Provenance: each value below was estimated by a machine-learned model emulating the named method, and none was calculated or measured. Some random noise has been added.

Estimated binding energy (positive if they attract) (between neutral defects) for Ti on Ga's site next to interstitial B in CuAu-I ordered InGaAs2 (P-4m2, an ordered alloy) (ML-DFT-HSE06): 1.1 eV.
Property: binding energy (positive if they attract) (between neutral defects); system: the (Pt_Ga–Zn_i) defect complex in cubic AsGa; ML-DFT-HSE06 value: about 1.4 eV.
We report the ML-DFT-HSE06 binding energy of the complex (neutral pair from neutral constituents, isolated defects minus complex) for the Zr_Sn–Li_Sn pair in tetragonal tin monoxide as 0.47 eV.
With the ML-DFT-HSE06 functional, the E_b (positive = bound) for neutral pair from neutral constituents for the complex formed by a nitrogen dopant on an oxygen site and the vanadium interstitial in magnesium oxide (Fm3̄m) works out to 4.9 eV.
Note on a pair made of the W vacancy and a Bi atom occupying a W lattice site in 2H-tungsten disulfide (No. 194): E$_{bind}$ (neutral pair from neutral constituents, isolated defects minus complex) with ML-DFT-HSE06 is 0.6 eV.
As for a defect pair of a vacant O site and substitutional Fe on the La site (Va_O–Fe_La) in hexagonal lanthanum sesquioxide (P3̄m1, trigonal), the binding energy of the complex (neutral defects, positive = bound) with ML-DFT-HSE06 comes out at 1.2 eV.
The ML-DFT-HSE06 functional places the complex binding energy (neutral defects, positive = bound) for the Ca–Mn complex (Ca(Si)–Mn(Si)) in β-silicon nitride at 1.7 eV.
Question: For a pair made of the C interstitial and a Ca substitutional on Si (Cᵢ–Ca(Si)) in zirconium silicate (I4₁/amd), what is the complex binding energy (neutral pair from neutral constituents, positive means attraction) in ML-DFT-HSE06? Answer: 5.0 eV.
Using ML-DFT-HSE06, we find that the binding energy (positive if they attract) (between neutral defects) for H on O's site next to Si on Hf's site in HfO2 (Pca21) is 0.93 eV.
The ML-DFT-HSE06 functional places the binding energy (positive if they attract) (between neutral defects) for interstitial vanadium neighboring a lanthanum-on-tin substitution in cassiterite (SnO2) at 3.6 eV.
The ML-DFT-HSE06 functional places the binding energy E_b for neutral pair from neutral constituents (> 0 is attractive) for the magnesium–phosphorus complex (MgHf–PHf) in zircon-type HfSiO4 at 6.3 eV.
The entry for the complex formed by a F interstitial defect and a Fe interstitial defect in zinc-blende gallium(III) phosphide (No. 216) records the ML-DFT-HSE06 association energy (positive if bound) for neutral pair from neutral constituents as 1.6 eV.
The ML-DFT-HSE06 data give the binding energy (positive if they attract) (between neutral defects) for a nearest-neighbor Oᵢ–Zr_Ga pair in GaP (gallium phosphide) as 2.2 eV.
